Rough figures, taken from calculations and perturbed at random

* α-quartz SiO2, nearest-neighbor pair of zirconium on the silicon site and a carbon atom occupying an oxygen site: approximate HSE06 (remark: C_O–Zr_Si(+4) has rearranged away from the named sites; C_O–Zr_Si(+4) may not be converged; C_O–Zr_Si(+3) has rearranged away from the named sites; C_O–Zr_Si(+3) may not be converged; the host may rearrange around C_O–Zr_Si(+4); a lower state of C_O–Zr_Si(+4) may be missing) transition level above valence band (+4/+3) 0.54 eV
* α-Al2O3 (R-3c), nearest-neighbor pair of Zn on the Al site and substitutional Hf on the Al sublattice: approximate HSE06 transition level above valence band (+2/+1) -0.49 eV